Al2Ga4BN3O6 (space group Cm), temperature: 300; ML-r2SCAN; κ_L (avg., isotopically pure, 300 K, r2SCAN-BTE) 30.5 W/m-K
BaSrCaZnS4 (space group P-1, No. 2), at 300 K; ML-r2SCAN+rVV10; isotopically pure lattice thermal conductivity 2.31 W/m-K
BaLa2F8 (space group C2/m, No. 12); ML-r2SCAN; κ_L (avg., isotopically pure, 300 K, r2SCAN-BTE) 1.95 W/m-K
LuYGaSbO7 (space group C2/c, No. 15), at 300 K; ML-r2SCAN; isotopically pure lattice thermal conductivity 4.1 W/m-K
ZnTe4Pd3S4O12 (space group P2/c, No. 13), at 300 K; ML-r2SCAN; isotopically pure lattice thermal conductivity 1.45 W/m-K
KSr2AcSe4 (space group P2/m, No. 10), at 300 K; ML-r2SCAN+rVV10; isotopically pure lattice thermal conductivity 3.9 W/m-K
KEu3F10 (space group Fm-3m, No. 225), at 300 K; ML-r2SCAN; isotopically pure lattice thermal conductivity 2.27 W/m-K
Ti6Sn4W3MoO32 (space group P1), at 300 K; ML-r2SCAN; isotopically pure lattice thermal conductivity 4.1 W/m-K
CdAl2SiN4 (space group Pmn21, No. 31), temperature: 300; ML-r2SCAN+rVV10; κ_L (avg., isotopically pure, 300 K, r2SCAN-BTE) 48 W/m-K
Cs2ZnSeBrF7 (space group P1), at 300 K; ML-r2SCAN+rVV10; isotopically pure lattice thermal conductivity 0.56 W/m-K
LiTi4VO8 (space group C2/m, No. 12), at 300 K; ML-r2SCAN+U; isotopically pure lattice thermal conductivity 11.2 W/m-K
TbOCl (space group Pmmn, No. 59), at 300 K; ML-r2SCAN+rVV10; isotopically pure lattice thermal conductivity 6.1 W/m-K
HfSiTe4 (space group Cmc21, No. 36), at 300 K; ML-r2SCAN+rVV10; isotopically pure lattice thermal conductivity 4.1 W/m-K
Bi2PdO4 (space group C2/m, No. 12), at 300 K; ML-r2SCAN; isotopically pure lattice thermal conductivity 4.6 W/m-K
MnAlCrO4 spinel (space group Imma, No. 74), at 300 K; ML-r2SCAN+U; isotopically pure lattice thermal conductivity 28.3 W/m-K
NaCrH4 (space group P21/c, No. 14), at 300 K; ML-r2SCAN+U; isotopically pure lattice thermal conductivity 5.2 W/m-K